Cu3Ga–amorphous Al2O3 interface; ML-r2SCAN meta-GGA (remark: a learned potential made the glass); work of separation with slabs frozen at the interface geometry 0.82 J m⁻²
SnCo2Au2 (R-3m); ML-r2SCAN meta-GGA; estimated energy band gap 0.00 eV